Surrogate-model predictions for real and hypothetical materials (not first-principles results):

Calculations on In_Fe in AgFe₂InTe₄ (I-42m) (Δμ at the growth limit of lowest defect ΔHf) with ML-r2SCAN+rVV10 with HSE06 band edges (remark: further charges may be stable) yield an E_form (EF at midgap) of 0.50 eV.